Surrogate-model predictions (not calculations).

[ML-r²SCAN+rVV10 with HSE06 band edges] TlBr(110) [Pm-3m]/La2O3(0001) [P-3m1] heterointerface: valence-band offset (film minus the substrate) = 0.71 eV
[ML-r²SCAN+rVV10 with HSE06 band edges] Fm-3m MgO(100) on Fm-3m CsF(110), fit 3: valence-band offset (film minus the substrate) = 2.35 eV
[ML-r²SCAN+rVV10 with HSE06 band edges] XeF2(101) [I4/mmm]/Cu2O(110) [Pn-3m] heterointerface: valence-band offset (film minus the substrate) = -1.83 eV
[ML-r²SCAN+rVV10 with HSE06 band edges] SrF2(111) [Fm-3m]/ZnPtF6(01-12) [R-3] heterointerface: valence-band offset (film minus the substrate) = -0.47 eV
[ML-r²SCAN+rVV10 with HSE06 band edges] ZnS(110) [F-43m]/TlCl(110) [Pm-3m] heterointerface, coincidence cell 3: valence-band offset (film minus the substrate) = 0.44 eV
[ML-r²SCAN+rVV10 with HSE06 band edges] InBO3(10-11) [R-3c]/SrMg2As2(0001) [P-3m1] heterointerface: valence-band offset (film minus the substrate) = -3.49 eV
[ML-r²SCAN+rVV10 with HSE06 band edges] Fm-3m PbSe(111) on F-43m BN(110): valence-band offset (film minus the substrate) = 3.77 eV
[ML-r²SCAN+rVV10 with HSE06 band edges] Pnma Sr2Ge(100) on Pnma LaFeO3(100): valence-band offset (film minus the substrate) = 2.69 eV